ML estimates for real and hypothetical materials (not calculations):

ML-r2SCAN+rVV10 run on melt-quenched amorphous (HfO2)0.692(TeO2)0.209(La2O3)0.099 (remark: a learned potential made the glass) finished: density = 7.83 g/cm³